Machine-learning estimates, not calculations

| crystal | system | method | binding energy (attraction positive) for I_O(+1) + C_i(-2) → I_O–C_i(-1) [eV] |
|---|---|---|---|
| monoclinic HfO2 | nearest-neighbor pair of an extra, interstitial C atom and I at an O site | surrogate HSE06 | 1.3 |